# Predictions of a model fitted to DFT for known or invented materials (not simulated directly)

We ran ML-r²SCAN+rVV10 on orthorhombic La6GeP2 (space group #38) and found that its B/G ratio is 2.0.

When trigonal La5MnSi10Ni3Rh4 (space group #164) is calculated with ML-r2SCAN meta-GGA, the B/G ratio is 1.8.

We ran ML-r2SCAN meta-GGA on tetragonal NSe5Ga4 (space group #123) and found that its B/G ratio is 2.2.

We ran ML-r²SCAN+U on CaMnSbI6 (space group P-31c) and found that its B/G ratio is 2.0.

When tetragonal Co5GeSi (space group #123) is calculated with ML-r2SCAN meta-GGA, the B/G ratio is 2.2.

When orthorhombic IrSbTi (space group #29) is calculated with ML-r2SCAN meta-GGA, the B/G ratio is 2.5.

We ran ML-r2SCAN meta-GGA on tetragonal CuTi5Sb2 (space group #140) and found that its B/G ratio is 2.0.

When tetragonal Ag7Al (space group #123) is calculated with ML-r2SCAN meta-GGA, the B/G ratio is 3.5.

When monoclinic K2CoS2O6 (space group #12) is calculated with ML-r²SCAN+U, the B/G ratio is 2.1.

We ran ML-r2SCAN meta-GGA on W4MoLa5 (space group P4/mmm) and found that its B/G ratio is 2.5.

We ran ML-r2SCAN meta-GGA on trigonal Al3Zn3Ge2SbO14 (space group #150) and found that its B/G ratio is 2.6.

When tetragonal Al5RhY (space group #123) is calculated with ML-r2SCAN meta-GGA, the B/G ratio is 1.4.

We ran ML-r2SCAN meta-GGA on rhombohedral Au5Sc4Sr (space group #166) and found that its B/G ratio is 2.7.

We ran ML-r2SCAN meta-GGA on hexagonal Pt2PdBa (space group #194) and found that its B/G ratio is 2.7.

When Ho2Se3 (space group P21/m) is calculated with ML-r2SCAN meta-GGA, the B/G ratio is 2.0.

We ran ML-r2SCAN meta-GGA on orthorhombic InNa3P2 (space group #72) and found that its B/G ratio is 1.9.

When cubic AlRh3S (space group #221) is calculated with ML-r2SCAN meta-GGA, the B/G ratio is 2.7.

When AgZnIr4Se8 (space group F-43m) is calculated with ML-r2SCAN meta-GGA, the B/G ratio is 3.6.

When triclinic SnAg2SrTe3S (space group #1) is calculated with ML-r²SCAN+rVV10, the B/G ratio is 2.8.

We ran ML-r2SCAN meta-GGA on tetragonal PtPdAlLa2 (space group #139) and found that its B/G ratio is 3.8.

We ran ML-r2SCAN meta-GGA on tetragonal In4Nb5P (space group #123) and found that its B/G ratio is 2.2.

When orthorhombic ordered InSi0.5Ge0.5P2 (space group #42) is calculated with ML-r2SCAN meta-GGA, the B/G ratio is 1.8.

When rhombohedral AgNi8Ca3 (space group #160) is calculated with ML-r2SCAN meta-GGA, the B/G ratio is 2.2.

We ran ML-r2SCAN meta-GGA on La3MnGaS7 (space group P63) and found that its B/G ratio is 2.0.